Approximate values from a learned model for real and hypothetical materials

We ran ML-DFT-r2SCAN on CaY4Si3O13 (space group P63, No. 173) and found that its κ_L,min is 1.52 W m-1 K-1.

We ran ML-DD-r2SCANH with spin-orbit coupling on BaCdGeTe4 (space group Pca21, No. 29) and found that its E_g^dir − E_g (DD-r2SCANH) is 0.112 eV.

When Ag2SnTe2S (space group Cmc21) is calculated with ML-r2SCAN+rVV10 shifted to the HSE06 gap, the theoretical maximum power conversion efficiency of a 0.5 μm thick solar cell from direct absorption is 18.5 %.

When the InGaAs (62.5% In)–In0.0625Al0.625Ga0.3125As0.4375Sb0.5625 heterointerface on GaSb(001) is calculated with ML-HSE06 with spin–orbit coupling, the predicted bandgap of the second layer is 1.18 eV.

We ran ML-DFT-r2SCAN on V2Fe3B4Mo3N4 (space group Pmm2) and found that its resistivity–mean free path product (ρλ) is 23.5 ×10⁻¹⁶ Ω m².

When Cs2AgAlSb2 (space group Ibam, No. 72) is calculated with ML-r2SCAN with spin–orbit coupling, the CB spin-splitting coefficient α is 0.0000 eV Å.

When Hf30NbGe32Mo (space group Cm, No. 8) is calculated with ML-DFT-PBEsol, the E-modulus is 188 GPa.

We ran ML-r2SCAN+rVV10 on a (100)-oriented KTa2F12 surface (space group P-1, No. 2) and found that its direction-averaged surface stress (tensile positive) is -0.01 N/m.

We ran ML-DFT-r2SCAN on Ag2OsO5 (space group I4mm, No. 107) and found that its stiffness coefficient c11 is 85 GPa.

When Ni4Zn9 (space group I-43m, No. 217) is calculated with ML-DFT-r2SCAN, the electronic DOS at the Fermi energy is 0.335 per eV per atom.

We ran ML-r2SCAN+U on Mn3CrMoO7F4 (space group P21/m) and found that its highest zone-center longitudinal optical phonon frequency is 916 cm^-1.

When SmVO4 (samarium vanadate) (space group C2/c, No. 15) (at 300 K) is calculated with ML-DFT-r2SCAN, the isochoric heat capacity per unit volume is 2.43 MJ/(m³ K).